Estimated by a model fitted to DFT

ML-r2SCAN+rVV10 gives a bcc Mo(110)/hexagonal PtSb(101̄1) stack a work of separation of 3.4 J/m².

ML-r2SCAN+rVV10 predicts that a hexagonal Hf₅Si₃(0001)/cubic CoGa(111) stack has a work of separation of 4.5 J/m².

ML-r2SCAN+rVV10 predicts that P63/mmc Tb(0001) on Fm-3m KBr(100) (remark: this method failed a lab check: work of separation) has a work of separation of 0.3 J/m².

ML-r2SCAN+rVV10 predicts that R-3 BiI3(0001) on Pmn21 Cu2HgSiS4(010) has a work of separation of 0.2 J/m².